{"formula": "CoAl(110)–TiAl-terminated Ti3AlN(001) interface", "xc": "ML-r2SCAN+rVV10", "remark": "this method failed a lab check", "work of separation [J/m²]": 3.5}
{"formula": "Ca(001)–Li2O(111) interface", "xc": "ML-r2SCAN+rVV10", "remark": "this method failed a lab check", "work of separation [J/m²]": 0.3}
{"formula": "K(110) on V-ended VB2(0001) (aluminium diboride structure)", "xc": "ML-r2SCAN+rVV10", "remark": "this method failed a lab check", "work of separation [J/m²]": 1.2}
{"formula": "CoAl(110)–Y2SiO5(−111) interface", "xc": "ML-r2SCAN+rVV10", "remark": "this method failed a lab check", "work of separation [J/m²]": 1.2}